Machine-learning estimates, not calculations

surrogate HSE06 predicts that a complex of interstitial N and substitutional Be on the Si site (N_i–Be_Si) in 4H-SiC (space group P63mc, no. 186) has a binding energy (neutral pair from neutral constituents, energy released on pairing) of 3.46 eV.
ML-estimated HSE06 gives a complex of substitutional Ge on the Al site and substitutional Cl on the O site (GeAl–ClO) in alpha-Al2O3 a binding energy (Fermi energy at mid-gap, energy released on pairing) of -0.36 eV.
ML-predicted HSE06 predicts that interstitial F next to interstitial K in HfO2 (space group Pca21) has a binding energy (Fermi energy at mid-gap, energy released on pairing) of 0.57 eV.
estimated HSE06 gives a complex of substitutional Sn on the Ga site and substitutional Mo on the Ga site (SnGa–MoGa) in wurtzite GaN (space group P63mc, no. 186) a binding energy ((Mo_Ga–Sn_Ga)^0 from Mo_Ga^0 + Sn_Ga^1+ + e⁻, energy released on pairing) of 0.13 eV.
surrogate HSE06 gives Au on Si's site next to Au on Si's site in diamond cubic Si (space group Fd-3m) a binding energy ((Au_Si–Au_Si)^0 from Au_Si^0 + Au_Si^0, energy released on pairing) of 1.57 eV.
ML-HSE06 predicts that a complex of substitutional Mo on the Ga site and substitutional Li on the Ga site (MoGa–LiGa) in monoclinic Ga2O3 has a binding energy ((Li_Ga–Mo_Ga)^0 from Li_Ga^2- + Mo_Ga^2+, energy released on pairing) of 1.9 eV.